rhenium in copper at 500 K by ML-r²SCAN -> free energy of segregation to grain boundaries -0.3 eV
cobalt in platinum at 550 K by ML-r²SCAN -> free energy of segregation to grain boundaries 0.0 eV